Rough figures, taken from calculations and perturbed at random

crystal	symmetry	system	method	remark	binding energy of the complex for Sr_Hf^+1 + Sr_Hf^+1 -> (Sr_Hf–Sr_Hf)^+2 (> 0 is attractive) [eV]
hafnium oxide HfO2	Pca2_1, no. 29	pair made of strontium replacing hafnium and strontium replacing hafnium (Sr_Hf–Sr_Hf)	approximate HSE	the host may rearrange around Sr_Hf–Sr_Hf(+2); the host may rearrange around Sr_Hf(+1)	0.41